Estimates, from a fitted model

Each compound, then its ML-estimated energy gap [eV]
MnH₀.₀₆C₁.₉₄S₂N₂ (C2/m): 4.17
Rb₂TeBr₄I₂: 1.67
Ba₁.₇₆₄H₂.₅₂₉I₀.₉₉Cu₀.₀₁: 3.05
Fe₀.₂Al₁.₈O₃: 4.18
Dy₄Ga₀.₉₉In₀.₀₁SbS₉: 2.20
Er₀.₉₂Sc₀.₀₈Cl₃: 5.95
Cu₂PdS₄Ge: 1.44
Li₆Ce₂Ti₆O₁₉: 3.05
TlHoCdSe₃: 1.78
LaN₀.₉₄As₀.₀₆: 1.15
Al₀.₉₅Gd₀.₀₅AgSe₂: 2.58
La₀.₃₃Ti₁.₆₇O₂.₂₈N₀.₆₆ (Imma): 0.59
PbMo₀.₉₇W₀.₀₃O₄: 3.58
LiFeAs₂O₇: 2.50
Ge₀.₉₄Sn₀.₀₆BaS₃: 2.80
Gd₄Ti₃O₁₂: 3.95
ZnSnAg0.23Cu1.77S4: 1.49
Zn₀.₉₈Cd₀.₀₂O: 3.15
Sr₂Zn₀.₅Mg₀.₅P₂: 1.76
KNbTe₂O₇: 3.70
TaCu6Ir3PO17: 1.21
CdHfS3: 2.17
SrMoTiS₅ (C2/c): 0.85
Ge₀.₀₄Pb₀.₉₆Se₀.₉₅S₀.₀₅: 0.26